At the ML-r²SCAN+rVV10 level, Ce(001) on tetragonal zirconia-type HfO2(101) shows an interfacial spacing d of 1.7 Å.
According to ML-r²SCAN shifted to the HSE06 gap, LaYO3 (lanthanum yttrium oxide) [R-3c, No. 167] has a direct absorption onset at α = 1 μm⁻¹ of 6.0 eV.